Output of a DFT surrogate for possibly hypothetical materials:

With ML-r2SCAN+rVV10 with HSE06 band edges, we obtain for P4/nmm LaCuOS(101) on 6H SiC(0001)A, fit 2 a valence offset (film less substrate) of 0.10 eV.
Calculations on P63mc CdS(0001)A on Pnma CaSnO3(001) with ML-r2SCAN+rVV10 with HSE06 band edges yield a valence offset (film less substrate) of 1.48 eV.
With ML-r2SCAN+rVV10 with HSE06 band edges, we obtain for Cu2O (110)/CdTe (110) a valence offset (film less substrate) of 0.07 eV.
Calculations on C2/m Y2Si2O7(010) on Fm-3m Rb2O(110) with ML-r2SCAN+rVV10 with HSE06 band edges yield a valence offset (film less substrate) of -2.25 eV.